Neural-network predictions.

Calculations on BaSr4Ca (space group Fmmm, no. 69) with ML-DFT (r2SCAN) yield a density of states at the Fermi energy of 1.0 per eV per atom.